Calculated results with some random noise added

1. monoclinic zirconia, vacancy-vacancy pair (V_{O}–V_{O}): approximate HSE06 complex binding energy ((V_{O}-V_{O}) (q = -2) from V_{O} (q = -1) + V_{O} (q = -1), > 0 is attractive) 0.39 eV
2. indium phosphide (space group No. 216), V_{P}-mediated S_{P} diffusion, zinc-blende, charge state +2: approximate r2SCAN (remark: The guest and the vacancy have formal charges of one sign, so they may repel, and be kept together only by the definition) migration barrier in all three dimensions 2.32 eV